Surrogate-model predictions

- Ta₄N₅(001) (I4/m) with a Mo₃Ge(100) (Pm3̄n) overlayer: ML-estimated r²SCAN+rVV10 work per unit area to separate the interface into two free surfaces 3.4 J m-2
- Ce(001)/B-terminated Mo₂B(001) (CuAl2 type) interface: ML-estimated r²SCAN+rVV10 (remark: this method has passed no lab check, and failed one on pairs that react) reversible work per unit area to separate the interface into two free surfaces 3.6 J m-2
- MoSe₂(0001) (P6₃/mmc) with a Ga(100) (Cmce) overlayer: ML-estimated r²SCAN+rVV10 (remark: this method failed a lab check: work of separation) work per unit area to separate the interface into two free surfaces 0.4 J m-2
- W₅Si₃(110) (I4/mcm) with a MnPt(101) (P4/mmm) overlayer: ML-estimated r²SCAN+rVV10 work per unit area to separate the interface into two free surfaces 3.9 J m-2
- Fd-3m LiGa(110) on I41md NbP(001): ML-estimated r²SCAN+rVV10 work per unit area to separate the interface into two free surfaces 2.7 J m-2
- Fm-3m TiN(100) on Fm-3m SrTe(100): ML-estimated r²SCAN+rVV10 (remark: this method failed a lab check: work of separation) work per unit area to separate the interface into two free surfaces 0.5 J m-2
- HoTl(111) (Pm3̄m) with a NbIr₃(111) (Pm3̄m) overlayer: ML-estimated r²SCAN+rVV10 work per unit area to separate the interface into two free surfaces 3.5 J m-2
- K₂S(111) (Fm3̄m) with a Cu₃Au(110) (Pm3̄m) overlayer: ML-estimated r²SCAN+rVV10 (remark: this method failed a lab check: work of separation) work per unit area to separate the interface into two free surfaces 0.7 J m-2
- KH(110) (Fm3̄m) with a Pd₄S(100) (P4̄2₁c) overlayer: ML-estimated r²SCAN+rVV10 (remark: this method failed a lab check: work of separation) work per unit area to separate the interface into two free surfaces 1.7 J m-2
- TaB₂(101̄1) (P6/mmm) with a NbAs(101) (I4₁md) overlayer: ML-estimated r²SCAN+rVV10 work per unit area to separate the interface into two free surfaces 2.3 J m-2
- CdCl₂(0001) (R3̄m) with an OsSb₂(010) (Pnnm) overlayer: ML-estimated r²SCAN+rVV10 work per unit area to separate the interface into two free surfaces 0.2 J m-2
- ScAuSn(110) (F4̄3m) with a HoTl(110) (Pm3̄m) overlayer: ML-estimated r²SCAN+rVV10 (remark: this method failed a lab check: work of separation) work per unit area to separate the interface into two free surfaces 2.2 J m-2
- Rh(100) (Fm3̄m) with a MnPt(110) (P4/mmm) overlayer: ML-estimated r²SCAN+rVV10 work per unit area to separate the interface into two free surfaces 4.5 J m-2
- CuInS₂(101) (I4̄2d) with a NaRhO₂(0001) (R3̄m) overlayer: ML-estimated r²SCAN+rVV10 work per unit area to separate the interface into two free surfaces 0.8 J m-2
- IrO₂(110) (P4₂/mnm) with a Ta₂C(101̄0) (P3̄m1) overlayer: ML-estimated r²SCAN+rVV10 work per unit area to separate the interface into two free surfaces 5.8 J m-2
- GaAs(100) (F4̄3m) with a Ru(0001) (P6₃/mmc) overlayer: ML-estimated r²SCAN+rVV10 (remark: this method failed a lab check: work of separation) work per unit area to separate the interface into two free surfaces 3.2 J m-2
- R-3m HgIn(11-20) on Fm-3m Al(111): ML-estimated r²SCAN+rVV10 work per unit area to separate the interface into two free surfaces 1.2 J m-2
- Pt₃Ge(211) (I4/mcm) with a Zr₃AlN(010) (Cmcm) overlayer: ML-estimated r²SCAN+rVV10 work per unit area to separate the interface into two free surfaces 5.3 J m-2
- Hf₂Si(211) (I4/mcm) with a ZrAl₃(001) (I4/mmm) overlayer: ML-estimated r²SCAN+rVV10 work per unit area to separate the interface into two free surfaces 3.1 J m-2
- Ag₂BaSnSe₄(010) (I222) with an Al(111) (Fm3̄m) overlayer: ML-estimated r²SCAN+rVV10 (remark: this method failed a lab check: work of separation) work per unit area to separate the interface into two free surfaces 0.8 J m-2
- SrS₂(112) (I4/mcm) with a TaIr₃(100) (Pm3̄m) overlayer: ML-estimated r²SCAN+rVV10 (remark: this method failed a lab check: work of separation) work per unit area to separate the interface into two free surfaces 2.5 J m-2
- MgAl₂C₂(0001) (P3̄m1) with a CaF₂(111) (Fm3̄m) overlayer: ML-estimated r²SCAN+rVV10 work per unit area to separate the interface into two free surfaces 0.6 J m-2
- CaTe(100) (Fm3̄m) with a Ta₂Si(211) (I4/mcm) overlayer: ML-estimated r²SCAN+rVV10 (remark: this method failed a lab check: work of separation) work per unit area to separate the interface into two free surfaces 1.1 J m-2
- NaInSe₂(101̄4) (R3̄m) with a Na(100) (Im3̄m) overlayer: ML-estimated r²SCAN+rVV10 (remark: this method failed a lab check: work of separation) work per unit area to separate the interface into two free surfaces 0.7 J m-2